Machine-learning estimates, not calculations

{"compound": "AuZn(100) (Pm-3m) with a TiAlN2(001) (P4/mmm) [rock salt (100)] overlayer", "method": "estimated r2SCAN+rVV10", "work of separation [J/m²]": 1.95}
{"compound": "CoSi(111) (P213) with a TiW(100) (Fd-3m) [bcc (100)] overlayer", "method": "estimated r2SCAN+rVV10", "work of separation [J/m²]": 4.76}
{"compound": "ZnSnAs2(110) (I-42d) with a SrCl2(110) (Fm-3m) overlayer", "method": "estimated r2SCAN+rVV10", "work of separation [J/m²]": 0.34}
{"compound": "RbO(001) (Immm) with a PdAs2(110) (Pa-3) overlayer", "method": "estimated r2SCAN+rVV10", "remark": "this method failed a lab check: work of separation", "work of separation [J/m²]": 0.44}